Output of a DFT surrogate (not calculations).

formula, symmetry, theory, conduction-band effective mass [mₑ]
K6ZrTe2Se7, No. 6, ML-HSE06, 0.63
C19H16AgClN2, No. 12, ML-r²SCAN+rVV10, 5.2
BaCa2CrO5, No. 139, ML-r²SCAN+U, 4.4
Ba5Ac6Mg3O17, No. 36, ML-r²SCAN+rVV10, 0.74
Cu2ZnTiSe4, P-42m, ML-r²SCAN, 1.59
NaB12CGe, No. 46, ML-r²SCAN, 0.63
Ca2AlOsO6, No. 14, ML-r²SCAN, 1.58
Tm(BH4)3, No. 226, ML-r²SCAN, 0.83
KMg4Sb3O12, R3, ML-r²SCAN, 0.42
B4H4N2S2, No. 14, ML-r²SCAN+rVV10, 1.65
Li2Np2TlFeF15, Cmmm, ML-r²SCAN+U, 29
Sr2NiSeO6, No. 12, ML-r²SCAN+U, 0.47
Y7Sc23WN32, No. 146, ML-r²SCAN, 0.41
K2Ta2MnTe3O13, P-1, ML-r²SCAN, 1.45
Cs3ScFe4CoO11, No. 2, ML-r²SCAN+U, 22.8
Ca4As3Pb3F5, P-1, ML-r²SCAN, 0.36